Rough figures, taken from calculations and perturbed at random

Within approximate HSE06, As_N + V_N complex carrying total charge +1 in wurtzite GaN is found to have a hopping barrier for long-range diffusion (in all three dimensions) of 4.98 eV. Within approximate r2SCAN, Ag(i) in charge state +1 in InGaZnO4 (P2/m) (ordered crystalline) is found to have a migration enthalpy (along [0 1 0]) of 0.33 eV. Within approximate HSE06, Ca on Al's site next to interstitial Cu in alpha-Al2O3 (remark: the host may rearrange around Ca_Al–Cu_i(-2)) is found to have an energy of the 0/-2 transition below the conduction band bottom of 0.52 eV. Within approximate HSE06, a vacant Si site next to a H_i interstitial in 4H-SiC (remark: v_Si–H_i can rearrange into a lower defect; v_Si can rearrange into a lower defect) is found to have a binding energy for E_F pinned at mid-gap of 4.39 eV. Within approximate r2SCAN, interstitial W with charge +2 in monoclinic HfO2 (remark: The program warned of excitonic_instability at the lowest form or on the highest hop, so an electronic state may not be the lowest; At the highest saddle the closed shell isn't the lowest electronic state; If the spin changes on the way, to 2 unpaired electrons, the barrier in r2SCAN could be as low as 2.65 eV; If the spin changes on the way, to 2 unpaired electrons, the barrier in HSE06 could be as low as 2.78 eV) is found to have a migration barrier (along [1 0 1]) of 3.35 eV. Within approximate HSE06, As substituting for Ge as a nearest neighbour of a single H interstitial in germanium is found to have a binding energy for As_Ge(+1) + H_i(-1) → As_Ge–H_i(0) of 1 eV. Within approximate HSE06, a Ga_Zn substitution next to Ga replacing a Zn atom in wurtzite ZnO is found to have a binding energy (attraction positive) for Ga_Zn(+1) + Ga_Zn(+1) → Ga_Zn–Ga_Zn(+2) of -0.13 eV. N in place of one O atom paired with a H_i interstitial in quartz-type GeO2 was studied in approximate HSE06, where its pair binding energy for a Fermi level at mid-gap equals 2.56 eV. Within approximate HSE06, P on the Si site next to a missing N atom in beta-Si3N4 (P63/m) (remark: P_Si–v_N can rearrange into a lower defect) is found to have a binding energy for P_Si(+1) + v_N(+1) → P_Si–v_N(+2) of 0.43 eV. Be on In's site next to P on In's site in zinc-blende InP (F-43m) was studied in approximate HSE06, where its complex binding energy, Be_In(-1) + P_In(+2) → Be_In–P_In(+1) equals 0.56 eV. Within approximate HSE06, the C_Si substitutional defect as a nearest neighbour of the S-on-O substitution in low quartz (SiO2) (remark: C_Si–S_O can rearrange into a lower defect; the host may rearrange around C_Si–S_O(+2)) is found to have an energy of the +2/+1 transition above the valence band top of 1.45 eV. Substitutional F on the O sublattice paired with S replacing an O atom in β-Ga2O3 was studied in approximate HSE06, where its (+3/+1) level measured from the valence band maximum equals 1.57 eV.